A fitted model's guesses for known or invented materials (not simulated directly):

- a-Se-Sn-S-Ge (25 at.% Sn, 20 at.% S and 19 at.% Ge, balance Se): ML-r²SCAN with HSE06's shift (remark: a learned potential made the glass; this method failed a lab check) estimated Tauc gap 1.25 eV
- amorphous titanium bismuth niobium germanium oxide (Ti0.42Bi0.22Nb0.21Ge0.15O1.995): ML-r²SCAN with HSE06's shift (remark: a learned potential made the glass; this method failed a lab check) estimated Tauc gap 3.92 eV
- amorphous Zn44Si35Ni21 oxide: ML-r²SCAN with HSE06's shift (remark: a learned potential made the glass; this method failed a lab check) estimated Tauc gap 3.95 eV
- a-Se-Ge-In (40 at.% Ge and 5 at.% In, balance Se): ML-r²SCAN with HSE06's shift (remark: a learned potential made the glass; this method failed a lab check) estimated Tauc gap 1.04 eV
- a-(Ge0.66Hf0.19Zr0.15)O2: ML-r²SCAN with HSE06's shift (remark: a learned potential made the glass; this method failed a lab check) estimated Tauc gap 5.00 eV
- a-(Si0.74Ti0.26)O2: ML-r²SCAN with HSE06's shift (remark: a learned potential made the glass; this method failed a lab check) estimated Tauc gap 4.90 eV
- a-Si32.1Sr5.7O46.6N15.5: ML-r²SCAN with HSE06's shift (remark: a learned potential made the glass; this method failed a lab check) estimated Tauc gap 5.52 eV
- amorphous Sn23Te77: ML-r²SCAN with HSE06's shift (remark: a learned potential made the glass; this method failed a lab check) estimated Tauc gap 0.28 eV
- a-Si35.1Sr7.7O16N41.2: ML-r²SCAN with HSE06's shift (remark: a learned potential made the glass; this method failed a lab check) estimated Tauc gap 4.61 eV
- a-Ta22.9Mg8B7.3O32.7N29: ML-r²SCAN with HSE06's shift (remark: a learned potential made the glass; this method failed a lab check) estimated Tauc gap 3.37 eV
- amorphous Ge32Se33Bi35: ML-r²SCAN with HSE06's shift (remark: a learned potential made the glass; this method failed a lab check) estimated Tauc gap 0.62 eV
- a-Si24.9La16.6O26.3N32.2: ML-r²SCAN with HSE06's shift (remark: a learned potential made the glass; this method failed a lab check) estimated Tauc gap 4.03 eV
- amorphous Mg40As13Te47: ML-r²SCAN with HSE06's shift (remark: a learned potential made the glass; this method failed a lab check) estimated Tauc gap 1.85 eV
- a-Zn-Te-Ga (33 at.% Te and 22 at.% Ga, balance Zn): ML-r²SCAN with HSE06's shift (remark: a learned potential made the glass; this method failed a lab check) estimated Tauc gap 1.18 eV
- amorphous Ga41Ni26Si24In9 oxide: ML-r²SCAN with HSE06's shift (remark: a learned potential made the glass; this method failed a lab check) estimated Tauc gap 3.83 eV
- amorphous Ti oxynitride with 43% N: ML-r²SCAN with HSE06's shift (remark: a learned potential made the glass; this method failed a lab check) estimated Tauc gap 2.93 eV
- amorphous Al82Ti9Ta9 oxide: ML-r²SCAN with HSE06's shift (remark: a learned potential made the glass; this method failed a lab check) estimated Tauc gap 4.42 eV
- a-Si-Li-O (cation ratio Si:Li = 92:8): ML-r²SCAN with HSE06's shift (remark: a learned potential made the glass; this method failed a lab check) estimated Tauc gap 7.70 eV
- amorphous tungsten titanium magnesium oxide (W0.73Ti0.16Mg0.11O2.62): ML-r²SCAN with HSE06's shift (remark: a learned potential made the glass; this method failed a lab check) estimated Tauc gap 4.09 eV
- amorphous aluminum hafnium germanium oxide (Al0.7Hf0.21Ge0.09O1.65): ML-r²SCAN with HSE06's shift (remark: a learned potential made the glass; this method failed a lab check) estimated Tauc gap 5.53 eV
- amorphous Ta51Zr49 oxide: ML-r²SCAN with HSE06's shift (remark: a learned potential made the glass; this method failed a lab check) estimated Tauc gap 4.78 eV
- a-In-S-Ag (39 at.% S and 7 at.% Ag, balance In): ML-r²SCAN with HSE06's shift (remark: a learned potential made the glass; this method failed a lab check) estimated Tauc gap 0.58 eV
- amorphous aluminum hafnium silicon oxide (Al0.43Hf0.29Si0.28O1.785): ML-r²SCAN with HSE06's shift (remark: a learned potential made the glass; this method failed a lab check) estimated Tauc gap 6.01 eV
- a-Se-In (15 at.% In, balance Se): ML-r²SCAN with HSE06's shift (remark: a learned potential made the glass; this method failed a lab check) estimated Tauc gap 1.27 eV
- amorphous Sn43Te27Se19S11: ML-r²SCAN with HSE06's shift (remark: a learned potential made the glass; this method failed a lab check) estimated Tauc gap 0.69 eV
- a-Ge-P-Hf-O (cation ratio Ge:P:Hf = 91:7:2): ML-r²SCAN with HSE06's shift (remark: a learned potential made the glass; this method failed a lab check) estimated Tauc gap 4.97 eV
- amorphous zinc gallium tungsten oxide (Zn0.49Ga0.34W0.17O1.51): ML-r²SCAN with HSE06's shift (remark: a learned potential made the glass; this method failed a lab check) estimated Tauc gap 3.78 eV
- a-Si-Pb-O (cation ratio Si:Pb = 94:6): ML-r²SCAN with HSE06's shift (remark: a learned potential made the glass; this method failed a lab check) estimated Tauc gap 6.00 eV
- amorphous Sn54Ca46 oxynitride with 31% N: ML-r²SCAN with HSE06's shift (remark: a learned potential made the glass; this method failed a lab check) estimated Tauc gap 2.50 eV
- amorphous Al60Si30Zr10 oxide: ML-r²SCAN with HSE06's shift (remark: a learned potential made the glass; this method failed a lab check) estimated Tauc gap 5.72 eV
- amorphous Bi64La36 oxide: ML-r²SCAN with HSE06's shift (remark: a learned potential made the glass; this method failed a lab check) estimated Tauc gap 3.13 eV
- a-Te-Sb-Ge (26 at.% Sb and 2 at.% Ge, balance Te): ML-r²SCAN with HSE06's shift (remark: a learned potential made the glass; this method failed a lab check) estimated Tauc gap 0.55 eV